Throughout this document, values are a machine-learned model's estimates of what the named functional would produce, not calculations or measurements. Some random noise has been added.

The E_b (energy released on pairing) for neutral defects for a nearest-neighbor V_{N}–P_{B} pair in hexagonal BN, according to ML-estimated HSE06, is about 4.9 eV.
As for a Fe interstitial defect complexed with a Ba atom occupying a Mo lattice site in molybdenite (MoS2) (P6_3/mmc), the association energy (neutral defects, positive = bound) with ML-estimated HSE06 comes out at 1.7 eV.
Turning to a pair made of Cl in an interstitial position and Pt in an interstitial position in hexagonal La$_2$O$_3$ (P$\bar{3}$m1), the ML-estimated HSE06 binding energy (positive if they attract) (between neutral defects) amounts to 3.61 eV.
We report the ML-estimated HSE06 capture energy (drop in energy on adding one neutral interstitial to the neutral cluster) for an extra Zr atom between lattice sites trapped by a monovacancy with one In substituted in its first shell in diamond cubic silicon (No. 227) as 2.87 eV.
[ML-estimated r2SCAN] The best-site segregation energy (interface minus semiconductor interior) for the PtSn2/Si (001) heterointerface hosting the Cr interstitial (remark: an idealized interface) is -1.6 eV.
